## non-crystalline Se-S (22 at.% S, balance Se)
ML-r²SCAN+rVV10 results
remark: a learned potential made the glass
energy of formation from the elements: 0.10 eV/atom

## non-crystalline Si18.1B16.2La3.4O55.4N6.8
ML-r²SCAN+rVV10 results
remark: a learned potential made the glass
energy of formation from the elements: -2.63 eV/atom